Values estimated by a neural network (not first-principles results)

With ML-HSE06, we obtain for RuGeSb (space group Cmce) a predicted band gap of 0.00 eV.